ML-DD-RSH-CAM gives antisite P on the Al sublattice in ordered Al0.5Ga0.5P (No. 160) (remark: further charges may be stable) a (+1/0) donor level above the valence band of 1.56 eV.
ML-hybrid DFT (HSE06) gives MgCeSe2 (No. 194) an estimated energy band gap of 0.76 eV.
ML-r²SCAN+rVV10 predicts that SrAlIn2As3Pd5 (Cmcm) has a compression modulus of 106 GPa.
ML-r²SCAN+rVV10 gives K7NaZr24C4N28 (P63/mmc) an estimated energy band gap of 0.00 eV.
ML-DFT (r2SCAN) predicts that Cs2RbNdO6 (No. 225) has a mh* of 4.1 m₀.
ML-DFT (r2SCAN) gives a largely disordered PtTl electrode on Al2O3, interfacial oxygen 4.5 nm⁻² (remark: a learned potential made the glass) an ideal work of separation with unrelaxed surfaces of 1.83 J/m2.
ML-r²SCAN on a learned potential's paths predicts that O diffusing interstitially in Na3Lu4NbSi2O14 (No. 2) (path: the easiest) has a migration energy barrier of 0.86 eV.
ML-r²SCAN+rVV10 with HSE06 band edges predicts that trigonal Te (10-10) contacted by tetragonal CoPt (001) (remark: this method failed a lab check) has an n-type SBH of 0.25 eV.
ML-r²SCAN+rVV10 predicts that Cs2KSnBr6 (No. 2) has a mh* of 3.8 m₀.
ML-r²SCAN+rVV10 gives a-Ge49Si24Se27 (at.%) (remark: a learned potential made the glass) a formation energy of 0.00 eV per atom.
ML-DFT (r2SCAN) predicts that a La3Tl electrode on HfO2 (remark: a learned potential made the glass; this method failed a lab check) has a gate electrode EWF of 3.27 eV.
ML-DFT (r2SCAN) predicts that YV3 (11-26) (No. 166) has an electron work function of 3.31 eV.
ML-r²SCAN with HSE06 band edges gives a Se-for-Sb substitution in CaBi2Sb2O9 (No. 36) (remark: further charges may be stable) a (+1/0) donor level above the valence band of 2.07 eV.
ML-r²SCAN+rVV10 gives WSeS (No. 160) an orientation-averaged linear expansion coefficient α(300 K) of 7.0 10⁻⁶/K.
ML-r²SCAN+rVV10 with HSE06 band edges predicts that an orthorhombic Si2CN4 (100)/rhombohedral Sb2TeSe2 (0001) stack has a VBO (Si2CN4 − Sb2TeSe2) of -1.83 eV.
ML-r²SCANh gives B16Sb15I (No. 166) an estimated energy band gap of 1.37 eV.
ML-r²SCAN+U+rVV10 gives CrSO3·3H2O (No. 14) a formation energy per atom of -1.29 eV per atom.
ML-HSE06 with spin–orbit coupling gives GaSb/In0.1875Al0.0625Ga0.75As0.125Sb0.875 on In0.8125Ga0.1875P(001) (remark: this method failed a lab check) a CBO (In0.1875Al0.0625Ga0.75As0.125Sb0.875 − GaSb) of -0.15 eV.
ML-r²SCAN+rVV10 predicts that RbSrScCl6 (No. 163) (at 300 K) has a monoisotopic lattice thermal conductivity of 0.58 W/m-K.
ML-r²SCAN+rVV10 predicts that a-Hf34Sb29Te37 (at.%) (remark: a learned potential made the glass) has a tensile modulus of 45.6 GPa.
ML-hybrid DFT (HSE06) predicts that NaCuThTe3 (No. 63) has an ε_inf of 7.65.
ML-DFT (r2SCAN) predicts that LaIn3Cu3SnS6 (0001) (No. 148) has an ionisation energy of 4.59 eV.
ML-r²SCAN+U predicts that B2FeInO6 (No. 146) (at 300 K) has a monoisotopic lattice thermal conductivity of 11.2 W/m-K.
ML-DFT (r2SCAN) predicts that Cu5GaTe4 (No. 111) has a formation energy per atom of -0.10 eV per atom.
ML-DFT (r2SCAN) gives B solute in Mo at 750 K a free energy of solute segregation to grain boundaries of -2.92 eV.
ML-r²SCAN+U predicts that LiOH·H2O (No. 12) has a formation energy per atom of -1.40 eV per atom.
ML-DFT (r2SCAN) gives Ir solute in Mo at 700 K a free energy of solute segregation to grain boundaries of -1.26 eV.
ML-r²SCAN+rVV10 predicts that a-(La2O3)0.515(HfO2)0.333(TiO2)0.152 (remark: a learned potential made the glass) has a density of 6.72 g/cm³.
ML-DFT (r2SCAN) gives YZnAl (No. 187) an ωp of 4.83 eV.
ML-HSE06 with spin–orbit coupling gives In0.375Ga0.625P/In0.625Al0.375As on InP(001) (remark: this method failed a lab check) a CBO (In0.625Al0.375As − In0.375Ga0.625P) of -0.14 eV.
ML-DFT (r2SCAN) predicts that IrAgGa4 (No. 65) has an ωp of 5.08 eV.
ML-hybrid DFT (HSE06) gives a-Si0.52Sr0.27Mg0.12Ti0.09O1.112N0.332 (remark: a learned potential made the glass) an estimated band gap Eg including band-tail states of 3.72 eV.